A fitted model's guesses (not first-principles results).

When TaS2 on an AlP(001) substrate is calculated with ML-r2SCAN, the interface energy per unit area is 0.53 J m-2.